Machine-learning estimates, not calculations

## face-centered cubic Ac(110)/tetragonal AlGaAs₂(112) [zincblende (110)] junction
ML-estimated r2SCAN+rVV10 results
remark: this method failed a lab check: work of separation
work of interfacial separation: 1.9 J m-2

## hexagonal V₂AlC(0001)/tetragonal FeGa₃(111) junction
ML-estimated r2SCAN+rVV10 results
remark: this method failed a lab check: work of separation
work of interfacial separation: 3.9 J m-2

## NaCl-type HoS(100)/hexagonal Re(101̄0) junction
ML-estimated r2SCAN+rVV10 results
work of interfacial separation: 2.4 J m-2

## tetragonal TaRu(111)/SiC(110) [F4̄3m] junction
ML-estimated r2SCAN+rVV10 results
remark: this method failed a lab check: work of separation
work of interfacial separation: 4.2 J m-2